Output of a DFT surrogate for materials that may not exist:

At the ML-r²SCAN level, Mg$_{2}$Be$_{2}$ON$_{2}$ [#166] shows a mean LO phonon frequency ω$_{LO}$ of 95.1 meV. At the ML-r²SCAN level, YMgRu$_{4}$Sn$_{2}$ [#123] shows an absorption cross section per particle volume (C$_{abs}$/V) for a small sphere immersed in water, 700 to 1350 nm of 8.38 μm²/μm³. At the ML-r2SCAN+U level, SrWF$_{5}$ [#15] shows a vibrational free energy at 200 K of 21.9 meV per atom. According to ML-r2SCAN+rVV10, KAgSe$_{2}$ [#14] has a predicted direct band gap of 1.12 eV.